Estimated by a model fitted to DFT

## InSe(0001) (R3m)/CaS(100) (Fm-3m)
ML-r2SCAN+rVV10 results
ideal work of separation: 0.3 J m⁻²

## Nb(110) (Im-3m)/Nb3Sn(110) (Pm-3n)
ML-r2SCAN+rVV10 results
ideal work of separation: 4.3 J m⁻²

## P6/mmm LaZn5(10-10) on P63/mmc PdTe(10-11)
ML-r2SCAN+rVV10 results
ideal work of separation: 2.4 J m⁻²

## V2GaC(10-10) (P63/mmc)/V3B4(110) (Immm)
ML-r2SCAN+rVV10 results
ideal work of separation: 2.4 J m⁻²